Surrogate-model predictions for materials that may not exist (not calculations).

Ta<sub>5</sub>MnV<sub>7</sub>In<sub>5</sub> [Pmma, no. 51]
functional: ML-r2SCAN
elastic constant (C13): 82 GPa

SrLaCuTe2O [C222]
functional: ML-r2SCAN
elastic constant (C13): 31 GPa

NdCuP<sub>2</sub> [Cmcm, no. 63]
functional: ML-r2SCAN
elastic constant (C13): 70 GPa

Nb3VGa2C2 [P3m1]
functional: ML-r2SCAN
elastic constant (C13): 135 GPa

ThMg<sub>2</sub> [P6<sub>3</sub>/mmc, no. 194]
functional: ML-r2SCAN
elastic constant (C13): 29 GPa

NbMn<sub>2</sub>Pt<sub>9</sub> [P4/mmm, no. 123]
functional: ML-r2SCAN
elastic constant (C13): 191 GPa

SrIr<sub>2</sub>GaGe [P4/nmm, no. 129]
functional: ML-r2SCAN
elastic constant (C13): 109 GPa

NaLiB2P2H10 [P-1]
functional: ML-r2SCAN
elastic constant (C13): 9 GPa

Zr<sub>2</sub>V<sub>3</sub>Rh [P6<sub>3</sub>/mmc, no. 194]
functional: ML-r2SCAN
elastic constant (C13): 121 GPa

Mn<sub>6</sub>NiZn<sub>2</sub> [P-62m, no. 189]
functional: ML-r2SCAN
elastic constant (C13): 59 GPa

La6AuPt5 [Immm]
functional: ML-r2SCAN
elastic constant (C13): 71 GPa

Mn<sub>6</sub>As<sub>29</sub> [P-1, no. 2]
functional: ML-r2SCAN
elastic constant (C13): 26 GPa

ScTiO<sub>2</sub> [P6<sub>3</sub>/mmc, no. 194]
functional: ML-r2SCAN
elastic constant (C13): 111 GPa

HfIrBi [Imma, no. 74]
functional: ML-r2SCAN
elastic constant (C13): 109 GPa

In<sub>3</sub>Ga<sub>9</sub>Sn<sub>5</sub>Ru<sub>2</sub> [R3, no. 146]
functional: ML-r2SCAN
elastic constant (C13): 48 GPa

Ti<sub>14</sub>Al<sub>2</sub>GaNi<sub>14</sub> [I4mm, no. 107]
functional: ML-r2SCAN
elastic constant (C13): 139 GPa